## Sr5Nb4O15 [No. 164]
ML-HSE results
birefringence: 0.121